# Values estimated by a neural network for known or invented materials (not first-principles results)

When orthorhombic PtSi(100) on delafossite CuCrO2(1-102) is calculated with ML-r2SCAN+rVV10 with HSE06 band edges (remark: this method failed a lab check), the φBn is 1.7 eV.

We ran ML-r2SCAN+rVV10 with HSE06 band edges on P63/mmc V2GaC(0001) on Pnnm Bi2O2S(011), fit 2 (remark: this method failed a lab check) and found that its φBn is -0.4 eV.

We ran ML-r2SCAN+rVV10 with HSE06 band edges on bcc V(110) on tetragonal BaSrTi2O6(110) [perovskite (100)] (remark: this method failed a lab check) and found that its φBn is 0.2 eV.

We ran ML-r2SCAN+rVV10 with HSE06 band edges on Cmcm ZrSi2(021) on Pnma GeS(100), fit 2 (remark: this method failed a lab check) and found that its φBn is 1.0 eV.

When hexagonal MoC(10-11) on orthorhombic Cs2Se3(010) is calculated with ML-r2SCAN+rVV10 with HSE06 band edges (remark: this method failed a lab check), the φBn is 0.3 eV.

We ran ML-r2SCAN+rVV10 with HSE06 band edges on I4/mmm In(001) on Cmc21 Si2N2O(010), fit 2 (remark: this method failed a lab check) and found that its φBn is 4.2 eV.

We ran ML-r2SCAN+rVV10 with HSE06 band edges on AuCu3-type TmIn3(100) on orthorhombic Ba3P4(100) (remark: this method failed a lab check; 4f levels left out) and found that its φBn is 0.2 eV.

When δ-NbN(100) on tetragonal Sr2TiO4(001) is calculated with ML-r2SCAN+rVV10 with HSE06 band edges (remark: this method failed a lab check), the φBn is 0.0 eV.

When A15 Cr3Si(100) on wolframite InNbO4(010) is calculated with ML-r2SCAN+rVV10 with HSE06 band edges (remark: this method failed a lab check), the φBn is 0.9 eV.

When tetragonal MoO2(100) on trigonal SrMg2As2(0001) is calculated with ML-r2SCAN+rVV10 with HSE06 band edges (remark: this method failed a lab check), the φBn is 1.8 eV.

When cubic TaN(100) on trigonal CdAs2O6(10-10), coincidence cell 2 is calculated with ML-r2SCAN+rVV10 with HSE06 band edges (remark: this method failed a lab check), the φBn is 0.3 eV.

We ran ML-r2SCAN+rVV10 with HSE06 band edges on rutile IrO2(110) on cubic Ca3SnO(100) (remark: this method failed a lab check) and found that its φBn is 0.9 eV.